Machine-learning estimates.

ML-r2SCAN+rVV10 run on RaSn2Bi (P4/mmm) finished: predicted band gap = 0.00 eV
ML-DFT (r2SCAN) run on Zr2F5 (R-3m) finished: predicted band gap = 0.50 eV